Machine-learning estimates, not calculations

gallium nitride, Te substituting for N paired with a Ga vacancy | estimated HSE06 (remark: shallow levels aren't counted) | ε(0/−1) − E$_v$ 2.19 eV
α-alumina, In substituting for Al paired with the Cl interstitial | surrogate HSE06 (remark: shallow levels aren't counted) | ε(+1/0) − E$_v$ 3.17 eV